Surrogate-model predictions

the orthorhombic BaGeO₃(001)/trigonal SrMg₂Sb₂(0001) interface was studied in estimated r2SCAN+rVV10, where its ideal work of separation (W_sep) equals 0.8 J/m2.